## interface between WIr3 and 4H-SiC(0001)
ML-r2SCAN results
γ_int: 0.96 J/m^2